Estimates for ideal, clean interfaces

Fm-3m Co(111)/P6322 BaAl2O4(0001) stack
functional: ML-estimated r2SCAN+rVV10
remark: this method failed a lab check: work of separation
work of separation: 1.2 J/m²

P63/m Nb3Se4(10-10)/I-42d CuGaSe2(101) stack
functional: ML-estimated r2SCAN+rVV10
remark: this method failed a lab check: work of separation
work of separation: 0.92 J/m²

C2/m NbAs2(001) on P63/mmc WSe2(0001)
functional: ML-estimated r2SCAN+rVV10
remark: this method failed a lab check: work of separation
work of separation: 0.82 J/m²

P63/mmc Cr2AlC(0001) on I-4 Ti3Ge(101)
functional: ML-estimated r2SCAN+rVV10
work of separation: 4.53 J/m²

Fd-3m PrPt2(110)/Pnma GdScO3(100) stack
functional: ML-estimated r2SCAN+rVV10
remark: this method failed a lab check: work of separation
work of separation: 1.98 J/m²

P21/c Co2Al9(001)/Pm-3m PbTiO3(100) stack
functional: ML-estimated r2SCAN+rVV10
remark: this method failed a lab check: work of separation
work of separation: 2.34 J/m²

Pm-3m SrTl(100)/P4/nmm AgLaOS(001) stack
functional: ML-estimated r2SCAN+rVV10
remark: this method failed a lab check: work of separation
work of separation: 2.25 J/m²

Pnnm Pd2B(110)/Pm-3m HfRu(110) stack
functional: ML-estimated r2SCAN+rVV10
work of separation: 3.57 J/m²

lithiophosphate-type Li3PO4(010) with an Al(001) overlayer
functional: ML-estimated r2SCAN+rVV10
remark: this method failed a lab check: a work of adhesion's change between two substrates
work of separation: 0.45 J/m²

R-3m RbTbS2(10-14)/P21 HfZrO4(10-2) [ferroelectric hafnia (210)] stack
functional: ML-estimated r2SCAN+rVV10
work of separation: 1.14 J/m²

P42/mnm MoO2(001) on P63/mmc Be(10-10)
functional: ML-estimated r2SCAN+rVV10
work of separation: 2.25 J/m²

Pm-3m CuAu3(100) on Pm-3n Mo3Si(100)
functional: ML-estimated r2SCAN+rVV10
work of separation: 3.64 J/m²

P6/mmm TaB2(10-11)/Im-3m Ir3Ge7(110) stack
functional: ML-estimated r2SCAN+rVV10
work of separation: 2.39 J/m²

Im-3m Na(111)/I41md TaP(101) stack
functional: ML-estimated r2SCAN+rVV10
work of separation: 1.73 J/m²

I41/a HfGeO4(112)/I4/mcm AgAuF4(110) stack
functional: ML-estimated r2SCAN+rVV10
work of separation: 0.66 J/m²

scheelite-type BaWO4(001) with a Ru(0001) overlayer
functional: ML-estimated r2SCAN+rVV10
remark: this method failed a lab check: a work of adhesion's change between two substrates
work of separation: 0.92 J/m²